Crystal	Symmetry	Case	Functional	Remark	Result
Re(0001)/Y2Si2O7(110) stack	-	-	ML-r²SCAN+rVV10	this method failed a lab check	ideal work of separation 1.2 J m-2
HgPdHf	Pnma, orthorhombic	(210) slab	an ML model of the study of adsorption in HSE06+D4 (starting from r²SCAN's structures)	-	E_ads(O) from HSE06+D4 -1.9 eV
Y4RuS3	Pm-3m	-	ML-DFT-r2SCAN	-	modulus of rigidity (G) 49 GPa
MgCa5O6	C2/m, monoclinic	Li_Mg defect, at the defect's most favorable μ limit	ML-r²SCAN with HSE06 band edges	further charges may be stable	defect formation energy at mid-gap -0.7 eV
NiAu2F8	P3121	(10-10) surface, from the bulk band edges	ML-DFT-HSE06	-	valence band maximum below the vacuum level 10.6 eV
(Sr,Dy)Ox-inserted amorphous SiO2/HfO2 (inserted cations: 75% Sr, 25% Dy)	-	-	ML-DFT-r2SCAN	a learned potential made the glass; this method failed a lab check; the HfO2 is largely crystalline	threshold voltage shift -1.00 V
La7Ni8HfO16(O2)8	P1	-	ML-r²SCAN+U	-	heat of formation -2.0 eV atom⁻¹
Bi2Mg2S5	P-3m1, trigonal	Mg_Bi defect	ML-r²SCAN+rVV10 with HSE06 band edges	further charges may be stable	(0/−) acceptor level above the valence band 0.1 eV
Gd2Co6Ni3Ru	Cm	-	ML-DFT-r2SCAN	-	electrical resistivity at 300 K 40 μΩ cm
Ca5Sr	Pmmn, orthorhombic	neutral Vac_Sr defect, Sr-rich	ML-DFT-r2SCAN	-	defect formation enthalpy ΔHf 1.2 eV
Fe4In5	I4/mmm	(301) surface	ML-DFT-r2SCAN	-	energy of hydrogen adsorption with the regularized-restored SCAN (r²SCAN) functional -0.5 eV
NbZr4	I4/m, tetragonal	(110) slab	ML-RPBE	-	OH adsorption energy (RPBE) -2.0 eV
amorphous Si42N32H26 at 2.613 g/cm³	-	-	ML-r²SCAN+rVV10	a learned potential made the glass	formation energy per atom -0.5 eV atom⁻¹
amorphous S57Sb22Ge21	-	-	an ML model of a learned potential	-	mass density ρm 3.6 g/cm3
interface of β-Al1.25In0.25Ga0.5O3 with β-Al1.5In0.25Ga0.25O3, coherently strained to (010)-oriented β-AlIn0.25Ga0.75O3	-	-	an ML model of a dielectric-dependent hybrid + spin-orbit coupling	this method failed a lab check	valence band lineup (first layer measured from the second layer) 0.1 eV
La7PN5	Cmcm, orthorhombic	(041) slab	ML-DFT-r2SCAN	-	energy of fluorine adsorption with the regularized-restored SCAN (r²SCAN) functional -3.5 eV
Co5Ga4V8La3	P-42_1m, tetragonal	-	ML-DFT-r2SCAN	-	modulus of rigidity (G) 44 GPa
(U,B)Ox-inserted amorphous SiO2/HfO2 (inserted cations: 75% U, 25% B)	-	-	ML-DFT-r2SCAN	a learned potential made the glass; this method failed a lab check; the HfO2 is largely crystalline	threshold voltage shift -0.28 V
Na(110)/W2C(111) stack	-	-	ML-r²SCAN+rVV10	this method failed a lab check	ideal work of separation 1.5 J m-2
AgInO2	R-3m	Ni on In's site	ML-r²SCAN with HSE06 band edges	further charges may be stable	(0/−) acceptor level above the valence band 1.1 eV
CaSi2O5	Pnma, orthorhombic	-	ML-DFT-r2SCAN	-	high-frequency dielectric constant 2.6
MoSnO5	Pbcn, orthorhombic	(001) slab, from the bulk band edges	ML-r²SCAN+U	-	valence band maximum below the vacuum level 8.8 eV
amorphous SiO2/HfO2 with an oxide layer of 75% Ho and 25% Dy	-	-	ML-DFT-r2SCAN	a learned potential made the glass; this method failed a lab check; the HfO2 is largely crystalline	threshold voltage shift -0.35 V
BeHf3N	Cmcm, orthorhombic	(023) slab	ML-DFT-r2SCAN	-	γ_surf 2.3 J m-2